Machine-learning estimates, not calculations

compound & symmetry & case & method & remark & result \\
\hline
fluorite CaF2 & - & Se substituting for F next to Na on the Ca sublattice & ML-estimated HSE06 & shallow levels aren't counted & ε(-1/-2) above the valence band maximum 5.02 eV \\
cubic Y2O3 & Ia-3 & K at an interstitial site directly beside the Zn-on-Y substitution & ML-estimated HSE06 & shallow levels aren't counted & +1/0 thermodynamic level (from VBM) 0.82 eV \\
polar orthorhombic HfO2 & - & V_Hf-N_i pair & ML-HSE06 & shallow levels aren't counted & ε(-1/-2) referenced to the valence band edge 2.44 eV \\
HfZrO4 & Pc & Ge on Hf's site next to Ta on Hf's site, an ordered alloy & ML-predicted HSE06 & shallow levels aren't counted & -3/-5 thermodynamic level (from VBM) 5.37 eV \\
α-quartz SiO2 & - & Sr_Si-O_i complex & estimated HSE06 & shallow levels aren't counted & -1/-2 thermodynamic level (from VBM) 4.3 eV \\
cuprite Cu2O & - & As on O's site next to Cl on O's site & estimated HSE06 & shallow levels aren't counted & E(+1/0) − E_VBM 0.48 eV \\
4H-SiC & - & Cl on C's site next to Nb on Si's site & ML-HSE06 & shallow levels aren't counted & ε(+2/+1) referenced to the valence band edge 2.27 eV \\
baddeleyite (ZrO2) & - & one Zr atom in place of a host O atom with Ti on the Zr sublattice as its nearest neighbour & estimated HSE06 & shallow levels aren't counted & +2/+1 ionization level above the VBM 3.49 eV \\
cubic GaAs & - & Cu on Ga's site next to Li on Ga's site & estimated HSE06 & shallow levels aren't counted & -1/-2 level relative to the VBM 0.38 eV \\
wurtzite AlN & - & Mn on Al's site next to interstitial C & ML-HSE06 & shallow levels aren't counted & (+2/+1) level measured from the valence band maximum 1.16 eV \\
anatase TiO2 & I41/amd & chlorine substituting for oxygen paired with a chlorine interstitial & surrogate HSE06 & shallow levels aren't counted & (+4/+2) level measured from the valence band maximum 1.06 eV \\
rutile GeO2 & P42/mnm & complex of a Ga atom occupying a Ge site and substitutional K on the Ge sublattice & surrogate HSE06 & shallow levels aren't counted & ε(+2/+1) referenced to the valence band edge 0.07 eV \\
beta-Ga2O3 & - & Te on O's site next to a vacancy of O & ML-estimated HSE06 & shallow levels aren't counted & +2/0 ionization level above the VBM 2.95 eV \\
α-GaN & - & O on N's site next to interstitial Be & ML-estimated HSE06 & shallow levels aren't counted & position of the +3/+1 level above the VBM 2.56 eV \\
InGaZnO4 & P2/m & W in place of one In atom next to Zr replacing a Zn atom, an ordered alloy & ML-estimated HSE06 & shallow levels aren't counted & +5/+4 thermodynamic level (from VBM) 1.58 eV \\
sapphire (Al2O3) & - & Ti_Al-Cu_i pair & estimated HSE06 & shallow levels aren't counted & 0/-2 charge-state transition energy above the VBM 7.6 eV \\
2H-WS2 & P63/mmc & La on W's site next to a vacancy of S & ML-predicted HSE06 & shallow levels aren't counted & transition level above valence band (0/-1) 0.66 eV \\
cubic GaP & - & nearest-neighbour configuration of the Zn_Ga substitutional defect and one Cr atom in an interstitial position & ML-predicted HSE06 & shallow levels aren't counted & ε(0/-1) referenced to the valence band edge 1.88 eV \\
zinc-blende GaSb & - & As_Ga substitutional defect in the first coordination shell of interstitial Ni & surrogate HSE06 & shallow levels aren't counted & ε(+1/0) above the valence band maximum 0.28 eV \\
rutile SnO2 & P42/mnm & Sb replacing a Sn atom next to a F interstitial & ML-estimated HSE06 & shallow levels aren't counted & thermodynamic charge transition level (+1/0) from the valence band 0.52 eV \\
diamond cubic Si & Fd-3m & P occupying one Si site as a nearest neighbour of the Cr_i defect & ML-estimated HSE06 & shallow levels aren't counted & ε(+2/+1) referenced to the valence band edge 0.57 eV \\
bixbyite Sc2O3 & - & Cl_O substitutional defect as a nearest neighbour of substitutional Si on the O site & ML-HSE06 & shallow levels aren't counted & (-1/-2) level measured from the valence band maximum 5.59 eV \\
bulk hexagonal BN & - & Be substituting for B and Ge on the B sublattice side by side & ML-HSE06 & shallow levels aren't counted & transition level for 0/-2 relative to the VBM 4.2 eV \\
C & Fd-3m & La replacing a C atom next to an O_C substitution & surrogate HSE06 & shallow levels aren't counted & E(-1/-2) − E_VBM 4.85 eV \\